amorphous Ni77B23
functional: ML-r2SCAN
remark: a learned potential made the glass; the modulus is about 15% above a fully relaxed glass's
elastic modulus (E): 136 GPa

B34.1Zr10.8O19.8N35.3 glass
functional: ML-r2SCAN with HSE06's shift
remark: a learned potential made the glass; this method failed a lab check
estimated Tauc gap energy ET: 3.60 eV